Estimated by a model fitted to DFT

Compound, Space group, System, Theory, Remark, Result
zinc-blende CdTe, F-43m, Br on Te's site next to interstitial Li, estimated HSE, shallow levels aren't counted, transition level ε(+2/0) measured from the VBM 1.41 eV
w-AlN, -, W-for-Al substitution adjacent to a Hf-for-Al substitution (W_Al–Hf_Al), ML-estimated HSE, shallow levels aren't counted, transition level ε(+1/0) measured down from the CBM 1.51 eV
cubic O3Y2, "Ia-3, cubic", Zr-for-Y substitution adjacent to a W-for-Y substitution (Zr_Y–W_Y), ML-HSE, -, pair binding energy for (W_Y-Zr_Y)^× formed from W_Y^× + Zr_Y^× (> 0 is attractive) 0.57 eV
hafnon (HfO4Si), -, Ti-for-Hf substitution adjacent to a Be-for-Hf substitution (Ti_Hf–Be_Hf), ML-HSE, shallow levels aren't counted, transition level ε(−1/−2) measured from the VBM 1.36 eV
rutile GeO2, "P42/mnm, tetragonal", La-for-Ge substitution adjacent to a C-for-Ge substitution (La_Ge–C_Ge), ML-predicted HSE, -, pair binding energy for (C_Ge-La_Ge)^• formed from C_Ge^× + La_Ge^• (> 0 is attractive) 1.68 eV
monoclinic O2Zr, -, "migration of the As interstitial, charge state +1", ML-r²SCAN, -, migration barrier 2.76 eV
rocksalt MgO, -, Cu in an interstitial position adjacent to a P-for-O substitution (Cu_i–P_O), ML-HSE, -, pair binding energy for neutral pair from neutral constituents (> 0 is attractive) 4.5 eV
ZB AsGa, -, W-for-Ga substitution adjacent to a S-for-As substitution (W_Ga–S_As), ML-estimated HSE, -, pair binding energy for (S_As-W_Ga)^•• formed from S_As^• + W_Ga^• (> 0 is attractive) 0.01 eV
wurtzite OZn, "P63mc, hexagonal", O self-interstitial adjacent to C in an interstitial position (O_i–C_i), surrogate HSE, -, pair binding energy for (C_i-O_i)^• formed from C_i^• + O_i^× (> 0 is attractive) 0.92 eV
wurtzite BeO, P63mc, Te on O's site next to interstitial K, ML-HSE, -, pair binding energy for (Te_O-K_i)′′′ formed from Te_O′′ + K_i′ (> 0 is attractive) 0.68 eV
α-quartz O2Si, -, O self-interstitial adjacent to F in an interstitial position (O_i–F_i), ML-predicted HSE, -, pair binding energy for E_F at the CBM (> 0 is attractive) -1.01 eV
anatase (O2Ti), -, Ti vacancy defect adjacent to a Ti vacancy defect (Vac_Ti–Vac_Ti), ML-estimated HSE, -, pair binding energy for (Vac_Ti-Vac_Ti)′′′′ formed from Vac_Ti′′′′ + Vac_Ti^× (> 0 is attractive) 0.63 eV
zinc-blende InP, F-43m, interstitial Cu next to interstitial H, ML-predicted HSE, shallow levels aren't counted, transition level ε(+2/0) measured from the VBM 0.8 eV
alpha-Al2O3, R-3c, Si on Al's site next to Si on O's site, surrogate HSE, shallow levels aren't counted, transition level ε(+7/+5) measured from the VBM 1.11 eV
sinoite (N2OSi2), -, W-for-Si substitution adjacent to N on the O site (W_Si–N_O), ML-predicted HSE, shallow levels aren't counted, transition level ε(−1/−2) measured from the VBM 6.31 eV
ZnSe, F-43m, "Au migration by the interstitial mechanism, zinc-blende, charge +1", estimated HSE, -, migration barrier 0.47 eV